{"formula": "β-Al0.5In0.5GaO3/β-Al1.5In0.5O3 on β-AlIn0.5Ga0.5O3(010)", "xc": "an ML model of a dielectric-dependent hybrid with spin–orbit coupling", "remark": "this method failed a lab check", "electron barrier from the first layer into the second [eV]": 0.90}